Machine-learning estimates, not calculations

film of tetragonal ZrSiSe (001) on cubic YSe (100)
functional: estimated r2SCAN+rVV10
work of separation: 0.96 J/m²

film of hexagonal Zn (0001) on 3C-Ag (100)
functional: estimated r2SCAN+rVV10
work of separation: 1.79 J/m²

film of orthorhombic LaRh (001) on tetragonal AgAlS2 (101)
functional: estimated r2SCAN+rVV10
remark: this method failed a lab check: work of separation
work of separation: 1.84 J/m²

P63/mmc Dy(10-11) on P63/mmc Er(0001)
functional: estimated r2SCAN+rVV10
work of separation: 2.2 J/m²

film of hexagonal AuSn (0001) on cubic CoSi2 (110)
functional: estimated r2SCAN+rVV10
work of separation: 2.3 J/m²

Re (0001) in contact with LaB6 (111) (calcium hexaboride type)
functional: estimated r2SCAN+rVV10
remark: this method has passed no lab check, and failed one on pairs that react
work of separation: 3.1 J/m²

film of hexagonal Nb4AlC3 (0001) on hexagonal Y5Ge3 (0001)
functional: estimated r2SCAN+rVV10
work of separation: 3.19 J/m²

film of tetragonal Ta2Ni (110) on cubic SrMg (110)
functional: estimated r2SCAN+rVV10
work of separation: 2.48 J/m²

film of rutile-type IrO2 (100) on cubic HfRu (111)
functional: estimated r2SCAN+rVV10
work of separation: 4.8 J/m²

film of GdFeO3-type SrRuO3 (010) on trigonal Ta2C (01-11)
functional: estimated r2SCAN+rVV10
work of separation: 4.48 J/m²

film of low-temperature CrI3 (0001) on wolframite-type ZnWO4 (110)
functional: estimated r2SCAN+rVV10
work of separation: 0.35 J/m²

film of cubic ThN (100) on B2 TlCl (110)
functional: estimated r2SCAN+rVV10
remark: this method failed a lab check: work of separation
work of separation: 1.14 J/m²

film of cubic ScSb (100) on face-centered cubic Th (100)
functional: estimated r2SCAN+rVV10
work of separation: 1.67 J/m²

Fm-3m Rb2Se(110) on P21/c XeF4(10-2)
functional: estimated r2SCAN+rVV10
work of separation: 1.57 J/m²

Imma BaAg2(112) on P6/mmm TaB2(10-11)
functional: estimated r2SCAN+rVV10
work of separation: 1.74 J/m²

film of cubic Cs2SnCl6 (111) on wurtzite-stannite Cu2HgSiS4 (010)
functional: estimated r2SCAN+rVV10
work of separation: 0.25 J/m²